Surrogate-model predictions

1. film of bcc W(111) on CrB-type NiB(010): ML-predicted r2SCAN+rVV10 ideal work of separation 4.1 J m-2
2. I-42d CuBS2(101) on Fm-3m K2SnCl6(100): ML-predicted r2SCAN+rVV10 ideal work of separation 0.3 J m-2
3. La(111) on SrO(001) (rock salt structure): ML-predicted r2SCAN+rVV10 (remark: this method failed a lab check: a work of adhesion's change between two substrates) ideal work of separation 1 J m-2
4. film of C15 MgCu2(110) on fcc Ag(111): ML-predicted r2SCAN+rVV10 ideal work of separation 2.3 J m-2
5. I4mm Pb2ZrTiO6(100) [perovskite (110)] on P21/c XeF4(10-2): ML-predicted r2SCAN+rVV10 ideal work of separation 2.2 J m-2
6. film of NaTl-type LiGa(111) on cubic Cs2SnCl6(111): ML-predicted r2SCAN+rVV10 (remark: this method failed a lab check: work of separation) ideal work of separation 1.1 J m-2
7. film of pyrochlore Bi2Ir2O7(100) on TiSi2(010) [Cmcm]: ML-predicted r2SCAN+rVV10 ideal work of separation 3.1 J m-2
8. film of cubic Mo3Si(100) on fcc Rh(110): ML-predicted r2SCAN+rVV10 ideal work of separation 5.4 J m-2
9. film of B2 TiRe(110) on CsCl-type NdHg(110): ML-predicted r2SCAN+rVV10 ideal work of separation 3 J m-2
10. film of hexagonal La(0001) on C49 ZrSi2(001): ML-predicted r2SCAN+rVV10 ideal work of separation 2.6 J m-2
11. film of orthorhombic BaMgF4(010) on monoclinic Cu2SiS3(010): ML-predicted r2SCAN+rVV10 ideal work of separation 0.4 J m-2
12. P4/nmm SnO(001) on Pnnm InS(100): ML-predicted r2SCAN+rVV10 ideal work of separation 0.3 J m-2
13. P63/mmc Ti3AlC2(0001) on Fm-3m TiN(100): ML-predicted r2SCAN+rVV10 ideal work of separation 3 J m-2
14. P21/m Ir4Si5(001) on Cmcm CaSO4(001): ML-predicted r2SCAN+rVV10 (remark: this method failed a lab check: work of separation) ideal work of separation 0.6 J m-2
15. film of cubic NiMnSb(100) on orthorhombic PbZrO3(001): ML-predicted r2SCAN+rVV10 (remark: this method failed a lab check: work of separation) ideal work of separation 1.7 J m-2
16. film of orthorhombic Nb5B6(010) on antifluorite Na2O(111): ML-predicted r2SCAN+rVV10 (remark: this method failed a lab check: work of separation) ideal work of separation 1.5 J m-2
17. film of Heusler Co2FeSi(111) on trigonal Sc2C(0001): ML-predicted r2SCAN+rVV10 ideal work of separation 3.8 J m-2
18. film of trigonal Ag2BaS2(10-11) on orthorhombic P(010): ML-predicted r2SCAN+rVV10 ideal work of separation 0.5 J m-2
19. Pm-3m YbHg(110) on Pm-3m SrMg(110): ML-predicted r2SCAN+rVV10 ideal work of separation 1.4 J m-2
20. film of tetragonal Sr2ZnN2(001) on orthorhombic Pb3O4(100): ML-predicted r2SCAN+rVV10 ideal work of separation 1 J m-2
21. P42/mnm MoO2(100) on P42/nmc ZrO2(101): ML-predicted r2SCAN+rVV10 (remark: this method failed a lab check: work of separation) ideal work of separation 0.9 J m-2
22. Fm-3m Cs2ZrCl6(100) on Pnma P2O5(100): ML-predicted r2SCAN+rVV10 ideal work of separation 0.2 J m-2
23. film of fcc Ag(111) on tetragonal NiSi3P4(102): ML-predicted r2SCAN+rVV10 (remark: this method failed a lab check: work of separation) ideal work of separation 1.5 J m-2
24. film of Zn(0001) on rhombohedral perovskite-structured LaAlO3(10−14): ML-predicted r2SCAN+rVV10 (remark: this method failed a lab check: a work of adhesion's change between two substrates) ideal work of separation 0.8 J m-2